Estimates, from a fitted model

Columns: ML-estimated relative permittivity; ML-estimated coefficient of thermal expansion [10⁻⁶ K⁻¹]
ZnSe₀.₉₅S₀.₀₅ 9, 8
Ba₂YbNbCe₀.₀₁₆₂La₀.₀₀₁₈O₆.₀₄ (Fm3̄m, no. 225) 35, 8
Fe2Te3Mo3Pb3O20 19, 12
Lu2GeO5 11, 6.8
CaNb₂Se₆ (P4₂/mnm, no. 136) 23, 13
CaPbO₃ 18, 11
Sr₃ErTa₃O₁₂ (R3̄, no. 148) 26, 9
Sr₂Nd₂S₇I₄O₁₈ 8.0, 19
KNaTaB5O11 8, 16
Na2PdBr4 6.2, 42
Li2CaV4O12 9, 11
Cu₄ErB₃O₁₀ (Cm, no. 8) 8, 7.1
RbMoAsO₆ 12, 15
Al₀.₈₅Ga₀.₁₅OF (Pnma, no. 62) 7.5, 7.6
Nd₂ZnSnO₆ 19, 9
Ba3Ta2O2(SbO4)4 17, 8
Ca₂Bi₂Te₄Pb₂O₁₇ 26, 11
TaTiGaO₆ 36, 6.4
Ca₀.₈Ba₁.₂TbNbCe₀.₀₁₈O₆.₀₄ 36, 9
AsTiNbO₆ 74, 9
Cu₆S₅O₁₆ 7.4, 17
Mg₂.₈₈Co₀.₁₂LaTa₃O₁₂ 23, 8
Sr5Ta3.9Nb0.1O15 35, 10
Tb₂YIO₄ 13, 13